Machine-learning estimates for known or invented materials (not simulated directly).

Calculations on amorphous As54Mg17Te29 with ML-r²SCAN (remark: a learned potential made the glass) yield a static dielectric constant of 18.5.
With ML-r²SCAN, we obtain for amorphous Ga36Y51H13 at 2.273 g/cm³ (remark: a learned potential made the glass) a static dielectric constant of 16.8.
With ML-r²SCAN, we obtain for a-Hf16.3Si11.2Al5.1Ta1.4O66 (remark: a learned potential made the glass) a static dielectric constant of 10.8.
With ML-r²SCAN, we obtain for a-Ti30.5Al3.4O66.1 (remark: a learned potential made the glass) a static dielectric constant of 28.8.
Calculations on a-Si–La–O–N (33.7 at.% Si, 2.5 at.% La, 49.1 at.% O and 14.7 at.% N) with ML-r²SCAN (remark: a learned potential made the glass) yield a static dielectric constant of 6.11.
Calculations on amorphous Al46Au32Si14La8 oxide with ML-r²SCAN (remark: a learned potential made the glass) yield a static dielectric constant of 10.8.
With ML-r²SCAN, we obtain for amorphous Si79Se21 oxide (remark: a learned potential made the glass) a static dielectric constant of 4.39.
With ML-r²SCAN, we obtain for a-Zr17.1Al14.3Ti4.3O64.3 (remark: a learned potential made the glass) a static dielectric constant of 17.9.
Calculations on a-Hf–Y–La–Al–O–N (17 at.% Hf, 12.1 at.% Y, 9.3 at.% La, 2 at.% Al, 40.5 at.% O and 19.1 at.% N) with ML-r²SCAN (remark: a learned potential made the glass) yield a static dielectric constant of 22.0.
Calculations on a-In15.4Sn11.7Ga7.2Al3.4O62.3 with ML-r²SCAN (remark: a learned potential made the glass) yield a static dielectric constant of 14.3.
Calculations on a-Al–Ge–Y–O–N (16.7 at.% Al, 14.2 at.% Ge, 9.8 at.% Y, 41.5 at.% O and 17.8 at.% N) with ML-r²SCAN (remark: a learned potential made the glass) yield a static dielectric constant of 12.3.
Calculations on amorphous B49Si33La18 oxynitride with 47% N with ML-r²SCAN (remark: a learned potential made the glass) yield a static dielectric constant of 9.3.
Calculations on amorphous Zr80Ti12Si8 oxide with ML-r²SCAN (remark: a learned potential made the glass) yield a static dielectric constant of 22.1.
With ML-r²SCAN, we obtain for amorphous Sb38Nb22Se17Te23 (remark: a learned potential made the glass) a static dielectric constant of 29.0.
Calculations on amorphous Hf70Ge24Ta6 oxide with ML-r²SCAN (remark: a learned potential made the glass) yield a static dielectric constant of 15.8.
With ML-r²SCAN, we obtain for amorphous Ti55Ni28La17 oxide (remark: a learned potential made the glass) a static dielectric constant of 24.8.
Calculations on a-Zn21.7B15.7Ca8.8O53.9 with ML-r²SCAN (remark: a learned potential made the glass) yield a static dielectric constant of 9.9.
With ML-r²SCAN, we obtain for amorphous Al66Mg34 oxynitride with 23% N (remark: a learned potential made the glass) a static dielectric constant of 9.3.
Calculations on a-Nb16.7Ti9Ta4.2O70.1 with ML-r²SCAN (remark: a learned potential made the glass) yield a static dielectric constant of 25.3.
With ML-r²SCAN, we obtain for a-AsSbTe (atomic ratio As:Sb:Te = 17:75:8) (remark: a learned potential made the glass) a static dielectric constant of 39.6.
With ML-r²SCAN, we obtain for amorphous Si38Al30B27La5 oxide (remark: a learned potential made the glass) a static dielectric constant of 5.57.
With ML-r²SCAN, we obtain for a-Hf14.2Al12.4Si8.8O64.6 (remark: a learned potential made the glass) a static dielectric constant of 10.7.
With ML-r²SCAN, we obtain for amorphous Ti58Te22Cu20 oxide (remark: a learned potential made the glass) a static dielectric constant of 24.4.
Calculations on amorphous Ni75Al25 oxide with ML-r²SCAN (remark: a learned potential made the glass) yield a static dielectric constant of 11.2.
With ML-r²SCAN, we obtain for a-La26.8Sr16.5O56.7 (remark: a learned potential made the glass) a static dielectric constant of 20.5.
Calculations on amorphous Cu86H14 at 2.246 g/cm³ with ML-r²SCAN (remark: a learned potential made the glass) yield a static dielectric constant of 16.3.
Calculations on a-Nb20.6Ga7.9La3.2O68.3 with ML-r²SCAN (remark: a learned potential made the glass) yield a static dielectric constant of 19.0.
Calculations on amorphous As42In16Se42 with ML-r²SCAN (remark: a learned potential made the glass) yield a static dielectric constant of 16.5.
With ML-r²SCAN, we obtain for amorphous Ge43P18Te20Se19 (remark: a learned potential made the glass) a static dielectric constant of 24.2.
With ML-r²SCAN, we obtain for a-SiC0.351 (mass density 2.482 g cm⁻³) (remark: a learned potential made the glass) a static dielectric constant of 17.6.
Calculations on amorphous Zn47Ge32Si14In7 oxide with ML-r²SCAN (remark: a learned potential made the glass) yield a static dielectric constant of 9.9.
Calculations on a-Ta23.8Ti5.6O70.6 with ML-r²SCAN (remark: a learned potential made the glass) yield a static dielectric constant of 20.7.